{"compound": "La(SO4)Cl", "space_group": "P21/c, No. 14", "method": "ML-r2SCAN", "hole density of states mass [m_e]": 4.6}
{"compound": "Li2CaBiPO7", "space_group": "Cm, No. 8", "method": "ML-r2SCAN", "hole density of states mass [m_e]": 8.0}
{"compound": "SrTiTe3", "space_group": "C2/c, No. 15", "method": "ML-r2SCAN+rVV10", "hole density of states mass [m_e]": 1.20}
{"compound": "Cs2ZnF4", "space_group": "P4/mmm, No. 123", "method": "ML-r2SCAN", "hole density of states mass [m_e]": 7.3}
{"compound": "Rb2HfBr5Cl", "space_group": "I4mm, No. 107", "method": "ML-r2SCAN+rVV10", "hole density of states mass [m_e]": 3.40}
{"compound": "CsKBiSe4S11", "space_group": "Imm2", "method": "ML-r2SCAN+rVV10", "hole density of states mass [m_e]": 5.2}
{"compound": "Mn7Co7Ni8Pd4O33", "space_group": "R3m, No. 160", "method": "ML-r2SCAN+U", "hole density of states mass [m_e]": 4.5}
{"compound": "Cs3YU2O9", "space_group": "P3m1, No. 156", "method": "ML-r2SCAN+U", "hole density of states mass [m_e]": 5.6}
{"compound": "PdBaO2", "space_group": "Cmme", "method": "ML-r2SCAN", "hole density of states mass [m_e]": 3.24}
{"compound": "MgCl2 (anhydrous magnesium chloride)", "space_group": "Pbcn, No. 60", "method": "ML-r2SCAN", "hole density of states mass [m_e]": 5.7}
{"compound": "KNaTiF6", "space_group": "P-3, No. 147", "method": "ML-r2SCAN", "hole density of states mass [m_e]": 40}
{"compound": "K6Zn5F16", "space_group": "P3m1, No. 156", "method": "ML-r2SCAN+U", "hole density of states mass [m_e]": 8.4}